Machine-learning estimates.

We ran ML-r2SCAN on a (121)-oriented surface of RhYO₃ in Pnma, No. 62 and found that its E_vac − E_VBM is 5.1 eV.